A fitted model's guesses (not simulated directly).

When NaGa(CN2)2 (Pbcn, No. 60) is calculated with ML-r2SCAN meta-GGA, the hole mass is 1.96 m_e.
We ran ML-r2SCAN meta-GGA on the (118) facet of Fe2Co2Al (I4/mmm, No. 139) and found that its surface energy is 2.69 J/m2.
When Hf4Zr4Ti3Si3O2 (R-3m, No. 166) is calculated with ML-r2SCAN meta-GGA, the shear modulus is 85 GPa.
When the (111) facet of Ce3Sb5 (Cmcm, No. 63) is calculated with ML-r2SCAN meta-GGA, the work function is 3.85 eV.
We ran ML-r2SCAN meta-GGA on NiRuLi4 (P2_1, No. 4) and found that its predicted band gap is 0.00 eV.
We ran ML-HSE06 hybrid DFT on the (001) facet of SnMn2Si2O7 (C2/c, No. 15) (from the bulk band edges) and found that its ionization energy is 6.17 eV.
When BaSe (P63/mmc) is calculated with ML-r2SCAN+rVV10, the hole mass is 0.74 m_e.
We ran ML-G0W0 with spin-orbit coupling on Cd14TiSe16 (P-421m) and found that its predicted band gap is 1.78 eV.
We ran ML-r2SCAN meta-GGA on La3IrAs (Cmcm, No. 63) and found that its phonon-limited resistivity at 300 K is 147 μΩ cm.
We ran ML-r2SCAN+rVV10 on Cs(100) grown on Sb2Te3(0001) (remark: this method failed a lab check) and found that its work of separation is 0.71 J/m².
We ran an ML model of the study of adsorption in HSE06 (starting from r2SCAN's structures) on the (001) facet of PdCo4Si (C2/m, No. 12) and found that its adsorption energy of H by HSE06 is -0.31 eV.
We ran ML-r2SCAN meta-GGA on amorphous Si0.57P0.21Mg0.22O1.89 (remark: a learned potential made the glass) and found that its static dielectric constant is 4.86.
We ran ML-r2SCAN+rVV10 on LaS(100) grown on Bi2S3(100) (remark: this method failed a lab check) and found that its work of separation is 1.17 J/m².
When an interstitial Pt atom (Pt_i) in Zr3N4 (Pnma, No. 62) (at the chemical potential limit most favorable to the defect) is calculated with ML-r2SCAN with HSE06 band edges (remark: further charges may be stable), the formation energy with Fermi level in mid gap is 4.83 eV.
When a dilute Ga dopant in Ni (Fm-3m, No. 225) is calculated with ML-r2SCAN meta-GGA, the heat of solution from its element is -0.98 eV.
We ran ML-r2SCAN+rVV10 with HSE06 band edges on Nb(110)/MoTe2 monolayer (remark: this method failed a lab check) and found that its electron barrier is 0.62 eV.
When LiBe2Cu2H4N (Pm, No. 6) is calculated with ML-HSE06 hybrid DFT, the predicted band gap is 2.04 eV.
We ran ML-r2SCAN meta-GGA on a PtBi2/Ga2AsSb(110) stack and found that its interface energy is 0.61 J/m².
When a-Ti0.7Y0.3O1.85 deposited on 4H-SiC is calculated with ML-r2SCAN with hybrid band edges (remark: a learned potential made the glass; this method failed a lab check), the electron barrier is -0.37 eV.
We ran ML-r2SCAN+rVV10 with HSE06 band edges on tetragonal CaF2(100) with a NiS(11-20) overlayer, lattice match 2 (remark: this method failed a lab check) and found that its electron barrier is 4.07 eV.
When K3U2TiO9 (P3m1, No. 156) is calculated with ML-r2SCAN+U, the predicted band gap is 1.58 eV.
We ran ML-r2SCAN meta-GGA on Ag12SeS3O18 (Fm-3m, No. 225) and found that its static dielectric constant is 11.8.
We ran ML-HSE06 with spin–orbit coupling on In0.125Ga0.875As0.3125P0.6875/InxAl1−xP (x = 0.5), strained to GaAs (110) (remark: this method failed a lab check) and found that its hole barrier from the first layer into the second is 0.49 eV.
When a Mn3Zr/a-HfO2 stack is calculated with ML-r2SCAN meta-GGA (remark: a learned potential made the glass; this method failed a lab check), the effective work function is 3.65 eV.
When Li3TlF6 (R3, No. 146) is calculated with ML-r2SCAN+rVV10, the mean electron effective mass is 0.88 m_e.
We ran ML-r2SCAN+rVV10 on K11Cd2Sb5 (P-1, No. 2) and found that its mean electron effective mass is 0.223 m_e.
When La6SnAs4 (Cmcm) is calculated with ML-r2SCAN+rVV10, the predicted band gap is 0.00 eV.
When Ca3In3W4N13 (P2/m) is calculated with ML-r2SCAN meta-GGA, the hole mass is 2.06 m_e.
When Sb2S3O12 (P2_1/c, No. 14) is calculated with ML-r2SCAN+rVV10, the hole mass is 4.4 m_e.
We ran ML-r2SCAN+rVV10 with HSE06 band edges on the CdSnAs2(110)/ZnSiO3(100) heterojunction and found that its valence offset (film less substrate) is 2.84 eV.
When the (001) facet of Ni3Zr (Pnma, No. 62) is calculated with ML-r2SCAN meta-GGA, the work function is 4.41 eV.
When Fm-3m Rh(111) on Pnma Cr3C(010), fit 2 is calculated with ML-r2SCAN+rVV10 (remark: this method failed a lab check), the work of separation is 6.15 J/m².